Properties predicted by machine learning for known or invented materials:

[ML-r²SCAN+rVV10] TiGeSe₃ (space group P2₁/m): Debye velocity = 2.2 km/s
[ML-DFT (r2SCAN)] Sc₃GeS₂ (space group Immm): Debye velocity = 4.5 km/s
[ML-DFT (r2SCAN)] Y₄ZrPd (space group P4/mmm): Debye velocity = 2.4 km/s
[ML-DFT (r2SCAN)] EuNi₁₂B₆ (space group R3̄m): Debye velocity = 4.0 km/s
[ML-DFT (r2SCAN)] Sr₈PtP₂ (space group C2/m): Debye velocity = 1.9 km/s
[ML-DFT (r2SCAN)] SrAc2RuO7 (space group P21/c): Debye velocity = 2.8 km/s
[ML-DFT (r2SCAN)] Zr₄Ag₂Cu₅ (space group P2/m): Debye velocity = 2.4 km/s
[ML-r²SCAN+U] Rb₅La₅Hg₂Pb₃F₃₀ (space group Cmcm): Debye velocity = 2.2 km/s